Machine-learning estimates, not calculations

cuprite Cu2O, La-on-Cu substitution and Zr substituting for Cu side by side by surrogate HSE06 => binding energy with pair and constituents neutral 0.27 eV
diamond cubic Si (space group Fd-3m), substitutional silver on the silicon sublattice next to a silicon vacancy by ML-HSE06 => binding energy at E_F = the conduction band's bottom 2.84 eV